K2Dy8Ge6O24(O2) (space group P-1), (111) surface by ML-r2SCAN (remark: 4f levels left out) => valence band maximum below the vacuum level 5.9 eV
BaSr5S6 (space group C2/m), (31-2) slab by ML-r²SCAN+rVV10 => valence band maximum below the vacuum level 4.7 eV